Machine-learning estimates, not calculations

[ML-HSE06] La2O3 in P-3m1, Pd migration by the interstitial mechanism, hexagonal, charge +2: migration enthalpy = 1.51 eV
[ML-predicted r2SCAN] Si2N2O in Cmc21, vacancy-assisted C on N sites (with V_N) in charge state -2, orthorhombic: kinetic barrier to long-range diffusion = 4.42 eV